Estimates, from a fitted model

compound | ML-estimated relative permittivity
GdIn6Ga3O15, 14.3
LiP3H2O9, 5.5
Ba0.4Sr1.6Ce0.018DyNbO6.04, 31.6
CuSiSrO4, 7.9
BaTi0.85Sn0.15O3, 108
BaSmFeO4, 24.5
cubic Sr2MgWS6 (No. 225), 18.3
HBr3O8, 8.0